Learned estimates of DFT results (not simulated directly):

crystal & space group & functional & remark & predicted bandgap energy [eV] \\
\hline
Tb$_{16}$WP$_{15}$ & Im$\bar{3}$m, no. 229 & ML-MS2 & 4f levels left out & 0.0 \\
Ni2AuSe4 & P-1 & ML-r²SCAN & - & 0.0 \\